Neural-network predictions for possibly hypothetical materials (not calculations).

β-(Al$_{0.25}$Ga$_{0.75}$)$_{2}$O$_{3}$–β-(Al$_{0.625}$Ga$_{0.375}$)$_{2}$O$_{3}$ heterointerface on a (001) β-AlGaO$_{3}$ substrate by an ML model of a dielectric-dependent hybrid + SOC (remark: this method failed a lab check) -> CBM of β-Al$_{1.25}$Ga$_{0.75}$O$_{3}$ relative to β-Al$_{0.5}$Ga$_{1.5}$O$_{3}$ 0.8 eV
ScGa2MoO6 [C2/c] by ML-r²SCAN -> elastic shear modulus 67 GPa
tin (Sn) [I4$_{1}$/amd, tetragonal], dilute Mn impurity by ML-r²SCAN -> solution energy E$_{sol}$ (elemental solute reference) 0.5 eV
carbon in iridium at 700 K by ML-r²SCAN -> intergranular segregation free energy -1.2 eV